Neither calculated nor measured, every value below is a machine-learned model's estimate of what the named method would find. Some random noise has been added.

The value we adopt for the surrogate hybrid DFT (HSE06) E_bind (positive if bound) for neutral pair from neutral constituents of substitutional H on the O site neighboring vanadium in an interstitial position in θ-Al2O3 is 2.65 eV.
The surrogate hybrid DFT (HSE06) prediction for the binding energy (isolated defects minus complex) for neutral defects of a vacancy–Ti defect pair (V<sub>In</sub>–Ti<sub>i</sub>) in InP is 4.32 eV.
At the surrogate hybrid DFT (HSE06) level, the binding energy (positive if they attract) (between neutral defects) for the Sc(Si)-Cd(Si) complex in HfSiO4 (I41/amd, #141) is 0.1 eV.
The surrogate hybrid DFT (HSE06) complex binding energy (energy cost of separating the pair) for neutral pair from neutral constituents for the Na interstitial neighboring a C dopant on a N site in beta-silicon nitride is 3.7 eV.
For reference, the surrogate hybrid DFT (HSE06) defect binding energy (pair and separate parts all uncharged, positive means bound) for a single O adatom and an added Li atom on top of the layer on neighbouring sites in single-layer MoTe₂ is 1.12 eV.
For interstitial Pt next to interstitial Zr in 4H-SiC (P63mc), the surrogate hybrid DFT (HSE06) E_bind (positive means attraction) for neutral pair from neutral constituents is 3.0 eV.
